Estimated by a model fitted to DFT

When a palladium-on-silicon substitution neighboring a phosphorus-on-carbon substitution in 4H-carborundum is calculated with ML-predicted HSE06 (remark: shallow levels aren't counted), the transition level above valence band (+1/0) is 0.69 eV. When a lanthanum-on-aluminum substitution neighboring a hafnium-on-aluminum substitution in wurtzite aluminium nitride in P63mc, No. 186 is calculated with surrogate HSE06 (remark: shallow levels aren't counted), the transition level above valence band (+1/0) is 4.68 eV. When Be on Hf's site next to interstitial Cu in HfO2 in Pca21 is calculated with estimated HSE06 (remark: shallow levels aren't counted), the transition level above valence band (+3/+2) is 0.56 eV. When an oxygen vacancy neighboring an oxygen antisite on the nitrogen site in Si2N2O (disilicon dinitride oxide) in Cmc21, No. 36 is calculated with ML-estimated HSE06 (remark: shallow levels aren't counted), the transition level above valence band (0/-1) is 4.44 eV.